LiCo4AlO8 (F-43m, cubic) by ML-r2SCAN+U → electron effective mass 0.97 m_e
Sr3Si9Ge2 (Immm) by ML-r²SCAN → estimated bandgap 0.00 eV
CsPt9CuSiIn2 (Amm2, orthorhombic) by ML-r²SCAN → resistivity ρ at 300 K 28.2 μΩ·cm
AgLiHgGeTe4 (I-4) by ML-r²SCAN → mh* 0.53 m_e